crystal & symmetry & method & remark & highest phonon wavenumber at q = 0 (without LO–TO splitting) [1/cm] \\
\hline
Sr-hardystonite (strontium zinc silicate) & - & ML-r²SCAN & without LO-TO splitting & 1016 \\
monoclinic BaMgB3P2 & No. 12 & ML-r2SCAN+rVV10 & without LO-TO splitting & 1002 \\
rhombohedral YCrO3 (yttrium chromite) & No. 167 & ML-r²SCAN & without LO-TO splitting & 731 \\
CaMnBi4SeO7 & R-3 & ML-r²SCAN & without LO-TO splitting & 559 \\
orthorhombic Na2NiO2 & No. 71 & ML-r²SCAN & without LO-TO splitting & 591 \\
orthorhombic Sr4HfTiO8 & No. 65 & ML-r²SCAN & without LO-TO splitting & 803 \\
CsTl2GaF6 & I-4m2 & ML-r²SCAN & without LO-TO splitting & 514 \\
triclinic Zr3PbO8 & No. 1 & ML-r2SCANh & without LO-TO splitting & 725 \\
monoclinic Ag2CdGeTe3Se & No. 8 & ML-r2SCAN+rVV10 & without LO-TO splitting & 248 \\
triclinic Li3Ta3TeO12 & No. 1 & ML-r²SCAN & without LO-TO splitting & 926 \\
tetragonal SrAuSi3 & No. 107 & ML-r²SCAN & without LO-TO splitting & 347 \\
monoclinic Si3Ti4Mo3O20 & No. 13 & ML-r2SCANh & without LO-TO splitting & 1040 \\
rhombohedral Lu2HfSnS6 & No. 146 & ML-r2SCAN+rVV10 & without LO-TO splitting & 326 \\
hexagonal NaTi2SbO6 & No. 180 & ML-r2SCANh & without LO-TO splitting & 818 \\
triclinic Nb3Ga4RuO12 & No. 2 & ML-r²SCAN & without LO-TO splitting & 762 \\
SrLiZr9N13 & Pc & ML-r²SCAN & without LO-TO splitting & 744 \\